Estimates for ideal, clean interfaces

crystal & theory & remark & interface separation energy [J/m2] \\
\hline
Im-3m Ir3Ge7(110) on R3m RbIO3(11-20) & ML-r2SCAN+rVV10 & this method failed a lab check: work of separation & 0.9 \\
YIr$_2$(111) on top of TaSi$_2$(0001) & ML-r2SCAN+rVV10 & - & 4.03 \\
Tb(10$\bar{1}$1) on top of Ti$_5$Si$_3$(0001) & ML-r2SCAN+rVV10 & - & 2.87 \\
MgCN$_2$(11$\bar{2}$0) on top of ZnSb$_2$O$_6$(100) & ML-r2SCAN+rVV10 & - & 0.94 \\
ZnO(0001)A on top of Ar(111) & ML-r2SCAN+rVV10 & - & 0.06 \\
P-3m1 Sc2C(0001) on Fm-3m LiF(100) & ML-r2SCAN+rVV10 & this method failed a lab check: work of separation & 0.59 \\
Nb$_3$B$_4$(101) on top of TbMg(110) & ML-r2SCAN+rVV10 & - & 3.08 \\
NaErS$_2$(10$\bar{1}$4) on top of KCl(100) & ML-r2SCAN+rVV10 & - & 0.34 \\